Neural-network predictions (not first-principles results).

Calculations on cubic BaMoO₃(100) deposited on cubic LaRh₂(100) with ML-r2SCAN+rVV10 (remark: this method failed a lab check) yield a work of separation of 2.9 J/m².

With ML-r2SCAN+rVV10, we obtain for cubic Si(111) deposited on CsCl-type ThTe(111) (remark: this method failed a lab check) a work of separation of 2.6 J/m².

Calculations on L12 ThRh₃(111) deposited on tetragonal SrAu₂O₄(100) with ML-r2SCAN+rVV10 (remark: this method failed a lab check) yield a work of separation of 3.9 J/m².

Calculations on zircon-type TbVO₄(100) deposited on trigonal MgI₂(0001) with ML-r2SCAN+rVV10 (remark: this method failed a lab check) yield a work of separation of 0.3 J/m².

With ML-r2SCAN+rVV10, we obtain for cubic FeNi₃(111) deposited on rock-salt ThSe(100) (remark: this method failed a lab check) a work of separation of 2.5 J/m².

Calculations on orthorhombic Ag₃PS₄(110) deposited on TiO₂(101) (I4₁/amd) with ML-r2SCAN+rVV10 (remark: this method failed a lab check) yield a work of separation of 0.4 J/m².

With ML-r2SCAN+rVV10, we obtain for orthorhombic BaSiN₂(010) deposited on SiO₂(100) (I-42d) (remark: this method failed a lab check) a work of separation of 1.3 J/m².

Calculations on cubic CoSi(111) deposited on hexagonal ZnO(10-10) with ML-r2SCAN+rVV10 (remark: this method failed a lab check) yield a work of separation of 2.2 J/m².

Calculations on hcp Os(10-11) deposited on rhombohedral GeSb₂Te₄(0001) with ML-r2SCAN+rVV10 (remark: this method failed a lab check) yield a work of separation of 2.1 J/m².

With ML-r2SCAN+rVV10, we obtain for orthorhombic BaGeO₃(001) deposited on orthorhombic Co₂Si(001) (remark: this method failed a lab check) a work of separation of 1.2 J/m².

Calculations on hexagonal Mg(0001) deposited on rhombohedral MgCN₂(01-12) with ML-r2SCAN+rVV10 (remark: this method failed a lab check) yield a work of separation of 0.4 J/m².

With ML-r2SCAN+rVV10, we obtain for cubic Ba₂MgWO₆(110) deposited on cubic Si(110), fit 2 (remark: this method failed a lab check) a work of separation of 1.5 J/m².